Estimates for ideal, clean interfaces

| formula | theory | remark | work of separation [J/m²] |
|---|---|---|---|
| I4/mmm Y2BiO2(101) on P-3m1 Nd2O3(0001) | surrogate r²SCAN+rVV10 | this method failed a lab check: work of separation | 1.3 |
| RbO(011)/monoclinic HfO2(11-1) stack | surrogate r²SCAN+rVV10 | - | 0.4 |
| TaP(101)/BaZnOS(010) stack | surrogate r²SCAN+rVV10 | this method failed a lab check: work of separation | 0.8 |
| Li2AgSb(110)/LiZnP(110) stack | surrogate r²SCAN+rVV10 | - | 0.7 |
| Fm-3m Cs2TeBr6(100) on Fm-3m CaO(100) | surrogate r²SCAN+rVV10 | - | 0.2 |
| LiNbO2(0001)/MgO(100) stack | surrogate r²SCAN+rVV10 | - | 0.8 |
| Pd3Te2(110)/Cs2S3(110) stack | surrogate r²SCAN+rVV10 | this method failed a lab check: work of separation | 0.6 |
| ZrIr3(111)/PbF2(111) stack | surrogate r²SCAN+rVV10 | this method failed a lab check: work of separation | 1.3 |
| AlTi4N3(0001)/LaPd3(111) stack | surrogate r²SCAN+rVV10 | - | 3.8 |
| LiPb(11-20)/W5Si3(101) stack | surrogate r²SCAN+rVV10 | - | 1.7 |
| ThRh3(111)/TaNi3(001) stack | surrogate r²SCAN+rVV10 | - | 4.1 |
| LaPd3(111)/InP(110) stack | surrogate r²SCAN+rVV10 | this method failed a lab check: work of separation | 1.7 |
| P4/mbm Mo3B2(201) on Fm-3m DyH2(110) | surrogate r²SCAN+rVV10 | - | 2.4 |
| ScSi(111)/Ti6Ge5(010) stack | surrogate r²SCAN+rVV10 | - | 2.4 |
| Pd(001)/zircon-type YVO4(110) | surrogate r²SCAN+rVV10 | this method failed a lab check: a work of adhesion's change between two substrates | 1 |
| LaCuO2(01-12)/Pr2O2Te(101) stack | surrogate r²SCAN+rVV10 | - | 0.9 |
| Cu(001)/molybdite-type MoO3(100) | surrogate r²SCAN+rVV10 | this method failed a lab check: a work of adhesion's change between two substrates | 1.1 |
| GaP(110)/MgAl2O4(110) stack | surrogate r²SCAN+rVV10 | - | 1.2 |
| TiIr3(100)/Ga2AsP(112) [zincblende (110)] stack | surrogate r²SCAN+rVV10 | this method failed a lab check: work of separation | 3.4 |
| MgTe(10-10)/Th2N2Te(101) stack | surrogate r²SCAN+rVV10 | - | 0.7 |
| Fm-3m LaSb(100) on Fm-3m SrS(100) | surrogate r²SCAN+rVV10 | this method failed a lab check: work of separation | 0.4 |
| Ti2Se(110)/cubic ZrO2(111) stack | surrogate r²SCAN+rVV10 | this method failed a lab check: work of separation | 2.1 |
| Pt(100)/Hf3Al3C5(0001) stack | surrogate r²SCAN+rVV10 | - | 5.1 |
| Cmcm CsCuO(100) on Pm-3m Ca3BiN(100) | surrogate r²SCAN+rVV10 | - | 0.9 |